# Properties predicted by machine learning for real and hypothetical materials (not simulated directly)

[ML-r²SCAN with HSE06 band edges] VPt2/InP(001) metal-semiconductor junction (remark: this method failed a lab check): hole barrier = 0.90 eV
[ML-r²SCAN with HSE06 band edges] CoAl/diamond(001) metal-semiconductor junction (remark: this method failed a lab check): hole barrier = 1.01 eV
[ML-r²SCAN with HSE06 band edges] YCu5/AlSb(001) metal-semiconductor junction (remark: this method failed a lab check): hole barrier = 0.83 eV
[ML-r²SCAN with HSE06 band edges] LuSi/β-Ga2O3(001) metal-semiconductor junction (remark: this method failed a lab check): hole barrier = 4.45 eV
[ML-r²SCAN with HSE06 band edges] Nb3Ga2/CdZnTe2(110) metal-semiconductor junction (remark: this method failed a lab check): hole barrier = 0.96 eV
[ML-r²SCAN with HSE06 band edges] LaCu2/Si(111) metal-semiconductor junction (remark: this method failed a lab check): hole barrier = 0.75 eV
[ML-r²SCAN with HSE06 band edges] Y5Ge3/AlGaN2(000-1) metal-semiconductor junction (remark: this method failed a lab check): hole barrier = 2.26 eV
[ML-r²SCAN with HSE06 band edges] Ti3Pd5/AlN(0001) metal-semiconductor junction (remark: this method failed a lab check): hole barrier = 2.85 eV
[ML-r²SCAN with HSE06 band edges] Au5Sn/β-Ga2O3(100) metal-semiconductor junction (remark: this method failed a lab check): hole barrier = 3.66 eV
[ML-r²SCAN with HSE06 band edges] Ta5Si3/H-terminated diamond(001) metal-semiconductor junction (remark: this method failed a lab check): hole barrier = 0.47 eV
[ML-r²SCAN with HSE06 band edges] LaB6 on H-terminated diamond(001) (remark: this method failed a lab check): hole barrier = 0.87 eV
[ML-r²SCAN with HSE06 band edges] Be5Au/Ge(110) metal-semiconductor junction (remark: this method failed a lab check): hole barrier = 0.03 eV
[ML-r²SCAN with HSE06 band edges] Hf5Si3/O-terminated diamond(111) metal-semiconductor junction (remark: this method failed a lab check): hole barrier = 2.01 eV
[ML-r²SCAN with HSE06 band edges] SrSi/diamond(001) metal-semiconductor junction (remark: this method failed a lab check): hole barrier = 1.23 eV
[ML-r²SCAN with HSE06 band edges] Pt2Ga3/AlN(10-10) metal-semiconductor junction (remark: this method failed a lab check): hole barrier = 2.77 eV
[ML-r²SCAN with HSE06 band edges] Sb on AlGaN2(0001) (remark: this method failed a lab check): hole barrier = 3.01 eV
[ML-r²SCAN with HSE06 band edges] ScNi5 on AlN(0001) (remark: this method failed a lab check): hole barrier = 2.52 eV
[ML-r²SCAN with HSE06 band edges] Mg2Cu/H-terminated diamond(001) metal-semiconductor junction (remark: this method failed a lab check): hole barrier = 0.77 eV
[ML-r²SCAN with HSE06 band edges] ZrAl3 on SiGe(001) (remark: this method failed a lab check): hole barrier = 0.54 eV
[ML-r²SCAN with HSE06 band edges] CuGa2/ZnTe(001) metal-semiconductor junction (remark: this method failed a lab check): hole barrier = 0.80 eV
[ML-r²SCAN with HSE06 band edges] MoN on Si(001) (remark: this method failed a lab check): hole barrier = 0.63 eV
[ML-r²SCAN with HSE06 band edges] CuGa2/Si(110) metal-semiconductor junction, with segregated In (remark: this method failed a lab check): hole barrier = 0.44 eV
[ML-r²SCAN with HSE06 band edges] Pd2Ga on AlN(0001) (remark: this method failed a lab check): hole barrier = 3.02 eV
[ML-r²SCAN with HSE06 band edges] TiRu on CdSe(0001) (remark: this method failed a lab check): hole barrier = 1.88 eV
[ML-r²SCAN with HSE06 band edges] CaPb3/SiGe(001) metal-semiconductor junction (remark: this method failed a lab check): hole barrier = 0.52 eV
[ML-r²SCAN with HSE06 band edges] ScSn2/Ge(111) metal-semiconductor junction (remark: this method failed a lab check): hole barrier = 0.32 eV
[ML-r²SCAN with HSE06 band edges] MoB/Si(001) metal-semiconductor junction (remark: this method failed a lab check): hole barrier = 0.54 eV
[ML-r²SCAN with HSE06 band edges] TiB/diamond(001) metal-semiconductor junction (remark: this method failed a lab check): hole barrier = 1.28 eV
[ML-r²SCAN with HSE06 band edges] YGa2/AlGaN2(0001) metal-semiconductor junction (remark: this method failed a lab check): hole barrier = 2.72 eV
[ML-r²SCAN with HSE06 band edges] Sc5Si3/H-terminated diamond(001) metal-semiconductor junction (remark: this method failed a lab check): hole barrier = 0.98 eV
[ML-r²SCAN with HSE06 band edges] Nb5Si3 on Ge(001) (remark: this method failed a lab check): hole barrier = 0.12 eV
[ML-r²SCAN with HSE06 band edges] Ti2Cu3/Si(111) metal-semiconductor junction, with segregated B (remark: this method failed a lab check): hole barrier = 0.67 eV